Estimates, from a fitted model

Each compound, then its ML-estimated fundamental band gap [eV]
LiNb0.23Sb0.77O3 is 3.95
In0.7Ga0.3N (P63mc) is 1.40
DyLiS2 is 3.37
Tl4Ge5Pb2SeS14 is 2.06
KY(WO3)2 is 0.87
Al2CuKSe4 is 2.52
Ba2GdPO6 is 5.72
Mn2P3Cl is 0.92
Al0.14Cd0.86Sb0.1Te0.9 is 1.42
ZnIn0.8Al0.2GaSe2S2 is 2.73
Na1.5Cs0.5O is 3.03
Sr0.61Li0.39S is 2.73
Nd3WO7 is 2.45
Ag1.8Cu0.2WS4 is 2.01
CoC2(ON)2 is 3.86
Ca2GeS4 is 2.96